According to ML-DFT (r2SCAN), Sr5Ho8Zn4O21 [I4/m] has a highest phonon frequency ω_max of 631 1/cm.

At the ML-DFT (r2SCAN) level, FeSi6 [#12] shows an abs((N_↑ − N_↓)/(N_↑ + N_↓)) at EF of 2 %.

At the ML-DFT (r2SCAN) level, AgBa2F5 [#63] shows a density of 5.1 g/cm3.

At the ML-hybrid DFT (HSE06) level, Ag7Mg7Sc3AlO3F27 [#143] shows a predicted direct gap Eg^dir of 3.9 eV.

At the ML-DFT (r2SCAN) level, Sc3RuMn2Si3 [#38] shows a R(650 nm) of 51 %.

At the ML-DFT (r2SCAN) level, La4Ga16PtRh [#139] shows an elastic modulus c33 of 142 GPa.

At the ML-r2SCAN+rVV10 shifted to the HSE06 gap level, Zn4Sn4Te7Se [#143] shows a refractive index at 589 nm of 4.4.

According to ML-DFT (r2SCAN), Co3Pt4 [#63] has an abs((N_↑ − N_↓)/(N_↑ + N_↓)) at EF of 53 %.

According to ML-DFT (r2SCAN), MgZrAl2O6 [#146] has an energy spacing of the two uppermost valence bands of 0.01 eV.

At the ML-r2SCAN+U level, La14Cd10O31 [#6] shows a density of 6.6 g/cm3.

At the ML-r2SCAN shifted to the HSE06 gap level, BaCu(CO3)F2 [#57] shows a direct-transition absorption onset at α = 10 × 10⁴ cm⁻¹ of 4.4 eV.

According to ML-DFT (r2SCAN), HfTa5C5 [#12] has a total density of states (TDOS) at EF of 0.28 per eV per atom.